W2SeS3 in Pm, Eu on W's site; ML-r²SCAN+rVV10 with HSE06 band edges (remark: further charges may be stable); E(0/-) - E_VBM 0.31 eV
Li2ThN2 in #164, Th_i; ML-r²SCAN with HSE06 band edges (remark: further charges may be stable); E(0/-) - E_VBM 2.87 eV
Na2SeSi2O7 in #2, N_Se; ML-DFT-HSE06 (remark: further charges may be stable); E(0/-) - E_VBM 2.55 eV
lanthanum arsenate in #15, C_As; ML-DD-RSH-CAM (remark: further charges may be stable); E(0/-) - E_VBM 3.22 eV
CaCoN in #123, C_N; ML-DFT-HSE06 (remark: further charges may be stable); E(0/-) - E_VBM 0.57 eV
PKU-5 (Al4B6O15), Sb on Al's site; ML-r²SCAN with HSE06 band edges (remark: further charges may be stable); E(0/-) - E_VBM 5.54 eV
SrZr4(PO4)6 in #148, N_O; ML-r²SCAN with HSE06 band edges (remark: further charges may be stable); E(0/-) - E_VBM 2.65 eV
AgCd2BS4 in #31, S_B; ML-r²SCAN with HSE06 band edges (remark: further charges may be stable); E(0/-) - E_VBM 1.25 eV